Within ML-r2SCAN, CuCrGeS4 (space group Imm2) is found to have a predicted aV (lowest direct gap) of -1.1 eV. SmSF (space group #62) was studied in ML-r2SCAN (remark: 4f levels left out), where its predicted aV (lowest direct gap) equals 1.2 eV. Lu2Co2O7 (space group #227) was studied in ML-r2SCAN, where its predicted aV (lowest direct gap) equals -0.5 eV. Within ML-r2SCAN+U, MoVFeO6 (space group #163) is found to have a predicted aV (lowest direct gap) of 1.2 eV.